Machine-learning estimates, not calculations

Compound, Symmetry, Case, Functional, "E_bind (Na_Hf (q = +1) + Ti_Hf (q = 0) → (Na_Hf-Ti_Hf) (q = +1), positive = bound) [eV]"
monoclinic HfO2, P21/c, Na on Hf's site next to Ti on Hf's site, ML-HSE06, 0.37